Calculated results with some random noise added

Q: What does approximate HSE06 give for interstitial Zr atoms in charge state +2 in bixbyite Y2O3 (remark: If the spin changes on the way, to 2 unpaired electrons, the barrier in r2SCAN could be as low as 2.01 eV; If the spin changes on the way, to 2 unpaired electrons, the barrier in HSE06 could be as low as 1.94 eV)?
A: The migration enthalpy (in all three dimensions) is 1.85 eV.

Task: estimate the approximate r2SCAN result for Sb migration by the interstitial mechanism in SnO2 (space group P42/mnm) (rutile, charge +5) (remark: In r2SCAN a form with the displaced host atom further from the guest, or the host further rearranged, lies up to 0.4 eV below the lowest compact form).
Answer: migration barrier (along [0 0 1]) 1.44 eV

Q: What does approximate r2SCAN give for W migration by the vacancy mechanism in HfO2 (space group P21/c) (monoclinic, on Hf's site, paired with a vacancy of Hf, charge -2) (remark: The r2SCAN search in the smaller supercell gave a path whose top lies 0.2 eV above this path's highest saddle in that same cell)?
A: The activation energy for migration (along [0 0 1]) is 3.34 eV.

Task: estimate the approximate r2SCAN result for the +2 state of interstitial Cr in rhombohedral LaAlO3 (unpaired electrons: 4).
Answer: rate-limiting migration barrier (in all three dimensions) 1.89 eV

Q: What does approximate r2SCAN give for C on O moving with a neighbouring V_O, q = 0 in GeO2 (space group P42/mnm) (rutile, unpaired electrons: 2) (remark: In HSE06 the form with 0 unpaired electrons is 0.08 eV lower, and its own barrier is 2.84 eV)?
A: The migration barrier (in all three dimensions) is 2.54 eV.

Task: estimate the approximate HSE06 result for the P interstitial carrying total charge -1 in garnet Y3Al5O12 (remark: In r2SCAN a form with the displaced host atom further from the guest, or the host further rearranged, lies up to 0.3 eV below the lowest compact form).
Answer: long-range migration barrier (in all three dimensions) 0.97 eV

Task: estimate the approximate HSE06 result for the S_O–V_O complex with charge +2 in SnO (space group P4/nmm) (tetragonal).
Answer: migration enthalpy (within the (0 0 1) plane) 0.72 eV

Task: estimate the approximate HSE06 result for He(i)(0) in BAs (zinc-blende).
Answer: hopping barrier for long-range diffusion (in all three dimensions) 1.17 eV

Q: What does approximate HSE06 give for B interstitial [-1] in wurtzite AlN (unpaired electrons: 2) (remark: If the spin changes on the way, to 0 unpaired electrons, the barrier in r2SCAN could be as low as 0.70 eV; In HSE06 the form with 0 unpaired electrons is 0.08 eV lower, and its own barrier is 0.64 eV)?
A: The migration barrier (within the (0 0 1) plane) is 1.68 eV.

Task: estimate the approximate r2SCAN result for Sb_C bound to a nearest-neighbour C vacancy in the -1 charge state in diamond (remark: r2SCAN's barrier changed by -0.91 eV from the smaller supercell to the larger, so it may not be converged in the cell's size).
Answer: migration energy (in all three dimensions) 9.87 eV